Sr5Ni2Ag2W3O16 [P6_3mc]
functional: ML-r²SCAN
εs: 22.2

MgFe2As2 [I4/mmm]
functional: ML-r²SCAN
formation energy per atom: -0.17 eV/atom

Au3W gate on a-Al2O3
functional: ML-r²SCAN
remark: a learned potential made the glass
ideal work of separation with unrelaxed surfaces: 0.69 J/m2

HfC on ZnSe(110)
functional: ML-r²SCAN
specific interfacial energy: 0.41 J/m2

Cu3WO5 [C222_1]
functional: ML-r²SCAN
predicted energy gap: 0.04 eV

Nb4ScB [P4/mcc]
functional: ML-r²SCAN
K0: 157 GPa

a-Y0.7Dy0.3O1.5/4H-SiC
functional: ML-r2SCAN with hybrid band edges
remark: a learned potential made the glass; this method failed a lab check; 4f levels left out
conduction band discontinuity (barrier for electrons): -0.17 eV

Y4IrAl12 [Im-3m], (321) surface
functional: ML-r²SCAN
workfunction: 3.91 eV